Task: estimate the ML-r²SCAN result for tetragonal Sr₅Zn₂Ga₁₀Ge₅Pd₂ (P4/mmm).
Answer: smallest intraband plasma frequency 1.8 eV